U0.08Zr0.92H1.96 displays an ML-estimated enthalpy of formation of -0.52 eV/at.. ThTa2O7 displays an ML-estimated enthalpy of formation of -3.4 eV/at..